## triclinic Na2Ca2USe6 (space group P-1)
ML-r2SCAN+rVV10 results
hole mass: 2.49 m_e